| Formula | Symmetry | Theory | Elastic anisotropy index Aᵁ |
|---|---|---|---|
| Ta2Rh6B | Fm-3m | ML-r²SCAN | 0.127 |
| SnGeTe$_2$ | P$\bar{4}$ | ML-r²SCAN | 2.71 |
| Sr$_2$Ca$_3$La$_2$Si$_8$Ir$_3$ | P2$_1$/c | ML-r²SCAN | 0.251 |
| Pt$_4$Sc$_3$InO$_{14}$ | R$\bar{3}$m | ML-r²SCAN | 0.049 |
| AcBi3Ti3O12 | Pc | ML-r²SCAN | 0.45 |
| SrBOF$_3$ | P2$_1$/c | ML-r²SCAN | 1.23 |
| La2MoTe4 | Fd-3m | ML-r2SCAN+rVV10 | 1.20 |
| Pr$_2$LaGa$_6$ | P6/mmm | ML-r²SCAN | 0.132 |
| Zr$_3$TiAs$_2$Ga$_2$ | P3m1 | ML-r²SCAN | 0.76 |
| Ba$_5$Te$_3$O$_{14}$ | Cmce | ML-r²SCAN | 0.47 |
| Ta$_{10}$Ga$_2$Ru$_3$Rh$_9$ | Immm | ML-r²SCAN | 0.61 |
| Gd$_3$OSbTe$_2$ | Pnma | ML-r²SCAN | 0.53 |
| La$_2$Au$_6$BAs | R$\bar{3}$m | ML-r²SCAN | 0.74 |
| V4Cr4Ni27Ru | P-42m | ML-r²SCAN | 0.59 |
| Ti8GaCu2Si | I422 | ML-r²SCAN | 1.08 |
| BaSr$_2$Mg$_3$Ga$_2$Sb$_2$As$_8$ | Cm | ML-r2SCAN+rVV10 | 0.40 |